Estimated by a model fitted to DFT

Task: estimate the estimated HSE06 result for the interstitial S atom, q = +2 in Y2O3 (bixbyite).
Answer: migration energy 1.67 eV

Q: What does surrogate HSE06 give for the 1NN complex of B on the Zr sublattice with Si occupying one Zr site in HfZrO4 [Pc] (an ordered alloy) (remark: shallow levels aren't counted)?
A: The transition level above valence band (+1/0) is 1.01 eV.